Within ML-r²SCAN, PdBaO₃ in R-3c is found to have a total magnetic moment per atom of 0.00 μB/atom. BaIn4Ag3 in P4/mmm was studied in ML-r²SCAN, where its Im ε_inter at ħω = 1.25 eV equals 28. Within ML-r²SCAN+rVV10 shifted to the HSE06 gap, CsRbZnBr₂Cl₂ in Pna2₁ is found to have a photon energy at which the direct absorption coefficient reaches 1 μm⁻¹ of 5.5 eV. Mg₃Cu₆Ga₅ in Immm was studied in ML-r²SCAN, where its worst-axis resistivity scaling figure of merit ρ0 × λ equals 15 ×10⁻¹⁶ Ω m².